Surrogate-model predictions

estimated HSE06 gives Lu occupying one Hf site and a single N atom replacing O side by side in monoclinic HfO2 (space group P21/c) a binding energy (positive if they attract) (Fermi level at the host's own trapped hole's level) of 1 eV.